Surrogate-model predictions

[ML-estimated r2SCAN+rVV10] hexagonal MnAs(101̄0) with a tetragonal Zr₃Ge(100) overlayer: work of separation W_sep = 2.9 J/m2
[ML-estimated r2SCAN+rVV10] monoclinic ScTaO₄(110) with a bcc W(110) overlayer (remark: this method failed a lab check: work of separation): work of separation W_sep = 1.41 J/m2
[ML-estimated r2SCAN+rVV10] orthorhombic RuP₂(001) with a fcc Ag(100) overlayer (remark: this method failed a lab check: work of separation): work of separation W_sep = 2.02 J/m2
[ML-estimated r2SCAN+rVV10] rhombohedral Ba₂NF(101̄4) with a tetragonal Zr₃Te(100) overlayer (remark: this method failed a lab check: work of separation): work of separation W_sep = 1.59 J/m2
[ML-estimated r2SCAN+rVV10] tetragonal YPO₄(100) with a hexagonal Mo₂GaC(0001) overlayer (remark: this method failed a lab check: work of separation): work of separation W_sep = 1.2 J/m2
[ML-estimated r2SCAN+rVV10] Bi(0001) on IrO2(110) (rutile structure) (remark: this method has passed no lab check, and failed one on pairs that react): work of separation W_sep = 1.21 J/m2
[ML-estimated r2SCAN+rVV10] SiO₂(101) (I4̄2d) with a trigonal BaMg₂Sb₂(101̄1) overlayer: work of separation W_sep = 1.58 J/m2
[ML-estimated r2SCAN+rVV10] rhombohedral SrZrN₂(101̄4) with a hexagonal Pt₂Ge(101̄1) overlayer (remark: this method failed a lab check: work of separation): work of separation W_sep = 2.04 J/m2